At the ML-r²SCAN level, the Ba3Ti/Al2O3 interface (remark: a learned potential made the glass) shows a work of separation W_sep without relaxation of 2.59 J/m2. At the ML-r²SCAN level, the IrRe/Al2O3 interface (remark: a learned potential made the glass) shows a work of separation W_sep without relaxation of 1.79 J/m2. According to ML-r²SCAN, PtSc on amorphous SiO2 (remark: a learned potential made the glass) has a work of separation W_sep without relaxation of 1.96 J/m2. At the ML-r²SCAN level, the Ru3Ti/HfSiO4 interface (remark: a learned potential made the glass) shows a work of separation W_sep without relaxation of 1.69 J/m2. At the ML-r²SCAN level, Zn3Mo on amorphous HfO2 (remark: a learned potential made the glass) shows a work of separation W_sep without relaxation of 1.09 J/m2. According to ML-r²SCAN, the HfTi/HfO2 interface, with 2 interfacial O atoms per nm² (remark: a learned potential made the glass) has a work of separation W_sep without relaxation of 4.01 J/m2. At the ML-r²SCAN level, Ga3Rh on amorphous SiO2 (remark: a learned potential made the glass) shows a work of separation W_sep without relaxation of 0.10 J/m2. At the ML-r²SCAN level, the crystalline Mo3Ta/SiO2 interface (remark: a learned potential made the glass) shows a work of separation W_sep without relaxation of 1.88 J/m2. According to ML-r²SCAN, La3Hf on amorphous ZrO2 (remark: a learned potential made the glass) has a work of separation W_sep without relaxation of 3.84 J/m2. At the ML-r²SCAN level, the crystalline NbAlN2/ZrO2 interface (remark: a learned potential made the glass) shows a work of separation W_sep without relaxation of 3.12 J/m2. At the ML-r²SCAN level, the CuAl/Al2O3 interface, with 4.5 interfacial O atoms per nm² (remark: a learned potential made the glass) shows a work of separation W_sep without relaxation of 3.16 J/m2. According to ML-r²SCAN, the largely disordered Zn3Ti/HfO2 interface (remark: a learned potential made the glass) has a work of separation W_sep without relaxation of 2.46 J/m2.